Estimated by a model fitted to DFT

cubic BAs (space group F-43m), complex formed by boron-site hafnium and the vanadium interstitial; surrogate HSE; binding energy of the complex for Hf_B^{+1} + vanadium_i^{0} + e⁻ -> (Hf_B-vanadium_i)^{0} (positive = bound): 0.64 eV
wurtzite AlN, complex formed by aluminum-site magnesium and the nitrogen self-interstitial; surrogate HSE; binding energy of the complex for Mg_Al^{-1} + N_i^{+1} -> (Mg_Al-N_i)^{0} (positive = bound): 1.02 eV